Surrogate-model predictions

Task: estimate the surrogate HSE06 result for a Bi_Si substitution paired with Ti in place of one Si atom in 4H-SiC in P63mc.
Answer: charge-conserving binding energy for Bi_Si(-1) + Ti_Si(0) → Bi_Si–Ti_Si(-1) 0.26 eV

Q: What does estimated HSE06 give for the Lu_Hf-O_i pair in monoclinic HfO2?
A: The complex binding energy for total charge 0 is 0.61 eV.

Task: estimate the estimated HSE06 result for a N interstitial beside La replacing a Ga atom in hexagonal GaN.
Answer: association energy for La_Ga(0) + N_i(+1) → La_Ga–N_i(+1) -0.01 eV